A fitted model's guesses for known or invented materials:

[ML-r2SCAN+rVV10 with HSE06 band edges] P4/nmm PrSF(001) on Pm-3m RbHgF3(110) (remark: 4f levels left out): valence offset (film less substrate) = 1.04 eV
[ML-r2SCAN+rVV10 with HSE06 band edges] CoSi2(111)/cubic LaAlO3(110) (remark: this method failed a lab check): electron barrier = 0.63 eV
[ML-HSE06] monoclinic As1 O50 Sb1 V18 [No. 4]: predicted band gap = 2.83 eV
[ML-r2SCAN+rVV10] HfS2 monolayer/Ni(111) interface: unrelaxed work of separation = 1.34 J/m²